Task: estimate the ML-DD-r²SCANH with spin-orbit coupling result for Zr3MoN6 (#206).
Answer: excess of the smallest direct bandgap over the fundamental bandgap at the DD-r2SCANH level 0.031 eV

Task: estimate the ML-DD-r²SCANH with spin-orbit coupling result for BaMg2As2 (P21/c).
Answer: excess of the smallest direct bandgap over the fundamental bandgap at the DD-r2SCANH level 0.098 eV